compound	symmetry	theory	result
Sr2AgAu4Ga3	P-4m2	ML-r2SCAN meta-GGA	ρ·λ 14.4 ×10⁻¹⁶ Ω m²
Cs2LiMnH6	P-3m1	ML-r2SCAN shifted to the HSE06 gap	double refraction for 589 nm light 0.040